Values estimated by a neural network for possibly hypothetical materials (not first-principles results):

Within ML-r2SCAN+U and HSE06, Sb4O7F5 in P1 is found to have a max. e31,f (clamped film) of 0.74 C/m2.